1. amorphous Sn53In24Ge18Hf5 oxide: ML-r2SCAN (remark: a learned potential made the glass) static relative permittivity εr 14.2
2. NiGaF5 in Pnna, orthorhombic: ML-HSE06 high-frequency dielectric constant 2.24
3. PdCe7O16 in C2, monoclinic, temperature: 300: ML-r2SCAN directionally averaged lattice thermal conductivity κl at 300 K for a monoisotopic composition (Peierls–Boltzmann equation, r2SCAN) 5.1 W m-1 K-1
4. ZnAl2S4 (zinc aluminum sulfide) in I-4, tetragonal, (110)-oriented surface, from the bulk band edges: ML-HSE06 ionization potential 8.02 eV
5. SrSiAs2 in P3m1, trigonal: ML-r²SCAN+rVV10 enthalpy of formation -0.62 eV per atom
6. Ag2CaSiO4 in I-4, tetragonal, neutral point defect Vac_O, O-rich: ML-HSE06 E_form 3.81 eV
7. YGe(010) [Cmcm] contact to CdSnP2(110) [I-42d]: ML-r²SCAN+rVV10 with HSE06 band edges (remark: this method failed a lab check) φBn 0.40 eV
8. K2Ba3Sr3Ca2B6N12 in P-1, triclinic, (001)-oriented surface: ML-r2SCAN surface energy γ 0.77 J/m²